Surrogate-model predictions

orthorhombic PdGe(101) on top of hexagonal Nb3Se4(11-20) | estimated r2SCAN+rVV10 | ideal work of separation 1.3 J/m²